Machine-learning estimates, not calculations

[estimated HSE06] ferroelectric orthorhombic HfO2, first-neighbour pair formed by O at an interstitial site and substitutional As on the O site: binding energy when E_F lies at the conduction band's bottom = 0.25 eV